# Predictions of a model fitted to DFT for materials that may not exist (not first-principles results)

YMgInS₄ (space group P4₁22, tetragonal), Co_{Mg} by ML-hybrid DFT (HSE06) (remark: further charges may be stable) → (0/+1) charge transition level above the VBM 0.41 eV